Estimates from a network trained on simulations:

ML-DFT (r2SCAN) run on La3Co4 (space group P4/nmm) finished: plasma frequency = 2.01 eV
ML-r2SCAN+rVV10 run on LuPdBi (space group F-43m) finished: plasma frequency = 0.88 eV